Surrogate-model predictions

Calculations on the F_O-Cu_i complex in β-Ga2O3 with ML-predicted HSE06 (remark: shallow levels aren't counted) yield a thermodynamic charge transition level (+2/0) from the valence band of 3.56 eV.
Calculations on the S_O substitutional defect in the first coordination shell of an extra C atom between lattice sites in ZrSiO4 (I41/amd) with ML-HSE06 (remark: shallow levels aren't counted) yield a thermodynamic charge transition level (+4/+2) from the valence band of 2.67 eV.
With ML-HSE06, we obtain for the Ge_Ga-Zr_Ga complex in wurtzite GaN (remark: shallow levels aren't counted) a transition level above valence band (+2/+1) of 3.16 eV.
With surrogate HSE06, we obtain for a nearest-neighbor pair of interstitial F and Ge on the C site in 4H-SiC (remark: shallow levels aren't counted) an energy of the 0/-1 transition above the valence band top of 1.07 eV.
With ML-HSE06, we obtain for beryllium on the titanium site paired with an indium atom occupying a titanium site in rutile TiO2 (remark: shallow levels aren't counted) a thermodynamic charge transition level (-1/-3) from the valence band of 0.86 eV.
Calculations on the nearest-neighbour pair of a single Ge atom replacing Mg and As substituting for Mg in rock-salt MgO with ML-predicted HSE06 (remark: shallow levels aren't counted) yield a +1/-1 charge-state transition energy above the VBM of 4.71 eV.
With ML-HSE06, we obtain for Re at an Al site beside Cd in place of one Al atom in sapphire (Al2O3) (remark: shallow levels aren't counted) a (+3/+2) level measured from the valence band maximum of 0.86 eV.
Calculations on the nearest-neighbour pair of an interstitial Co atom and one Sn atom in place of a host Hf atom in monoclinic HfO2 (P21/c) with estimated HSE06 (remark: shallow levels aren't counted) yield a position of the -2/-3 level above the VBM of 5.38 eV.
Calculations on Fe substituting for La and one Si atom in place of a host La atom side by side in hexagonal La2O3 with estimated HSE06 (remark: shallow levels aren't counted) yield a transition level above valence band (+2/+1) of 0.95 eV.
With ML-predicted HSE06, we obtain for the S_O-S_O pair in quartz-type GeO2 (remark: shallow levels aren't counted) a E(+2/+1) − E_VBM of 2.11 eV.
With ML-estimated HSE06, we obtain for As replacing a Ti atom next to Mg at a Ti site in tetragonal SrTiO3 (I4/mcm) (remark: shallow levels aren't counted) a +1/-1 thermodynamic level (from VBM) of 0.74 eV.
Calculations on a Ga_Zr substitution next to La replacing a Hf atom in Hf0.5Zr0.5O2 in hafnia's polar orthorhombic form, with Hf and Zr in alternate (001) planes with ML-predicted HSE06 (remark: shallow levels aren't counted) yield an energy of the +1/0 transition above the valence band top of 0.63 eV.
Calculations on a missing Si atom beside a C_O substitution in quartz (SiO2) (P3221) with surrogate HSE06 (remark: shallow levels aren't counted) yield a (-2/-3) level measured from the valence band maximum of 6.82 eV.
Calculations on a vacancy on the Si sublattice in the first coordination shell of substitutional B on the Si site in β-Si3N4 with estimated HSE06 (remark: shallow levels aren't counted) yield a (-4/-5) level measured from the valence band maximum of 4.08 eV.
With ML-HSE06, we obtain for a N interstitial beside a H atom at an interstitial site in bixbyite In2O3 (Ia-3) (remark: shallow levels aren't counted) a E(+4/+3) − E_VBM of 0.09 eV.
With estimated HSE06, we obtain for the La_W-Se_S complex in bulk 2H-WS2 (remark: shallow levels aren't counted) a (-1/-2) level measured from the valence band maximum of 0.98 eV.
With estimated HSE06, we obtain for lithium in place of one aluminum atom beside a bromine atom occupying a nitrogen site in wurtzite AlN (remark: shallow levels aren't counted) a location of ε(+2/+1) above the valence band edge of 0.42 eV.
Calculations on a nearest-neighbor pair of a Cl interstitial and Re at a Ga site in zinc-blende GaAs (F-43m) with surrogate HSE06 (remark: shallow levels aren't counted) yield a transition level for 0/-1 relative to the VBM of 0.92 eV.
With estimated HSE06, we obtain for Ga on O's site next to N on O's site in monoclinic ZrO2 (remark: shallow levels aren't counted) a 0/-1 level relative to the VBM of 3.59 eV.
Calculations on a complex of K in place of one B atom and a vacant B site in cubic BAs (F-43m) with ML-predicted HSE06 (remark: shallow levels aren't counted) yield a (-1/-2) level measured from the valence band maximum of 1.43 eV.
With surrogate HSE06, we obtain for Fe occupying one Ga site paired with substitutional La on the In site at nearest-neighbour distance in InGaZnO4 (P2/m) (an ordered alloy) (remark: shallow levels aren't counted) a +2/+1 ionization level above the VBM of 0.03 eV.
Calculations on a complex of the Ga_Ge substitutional defect and substitutional Zn on the Ge site at nearest-neighbour separation in alpha-Ge with ML-predicted HSE06 (remark: shallow levels aren't counted) yield a location of ε(-2/-3) above the valence band edge of 0.5 eV.
Calculations on a single Fe atom replacing Y in the first coordination shell of the O interstitial in cubic Y2O3 with surrogate HSE06 (remark: shallow levels aren't counted) yield a +2/+1 level relative to the VBM of 0.61 eV.
With ML-estimated HSE06, we obtain for one Ag atom in place of a host Ce atom as a nearest neighbour of an interstitial Be atom in fluorite CeO2 (remark: shallow levels aren't counted) a location of ε(0/-1) above the valence band edge of 1.22 eV.